Calculated results with some random noise added

1. baddeleyite-type HfO₂, complex of hafnium-site tin and nitrogen at an interstitial site: approximate HSE (remark: N_i(-3) can rearrange into a lower defect; the host may rearrange around N_i(-3); N_i can rearrange into a lower defect) binding energy (positive if they attract) (Sn_Hf(0) + N_i(-3) → Sn_Hf–N_i(-3)) 0.16 eV
2. 4H-SiC (P6₃mc, no. 186), complex of silicon-site magnesium and carbon-site sulfur: approximate HSE binding energy (positive if they attract) (between neutral defects) 6.25 eV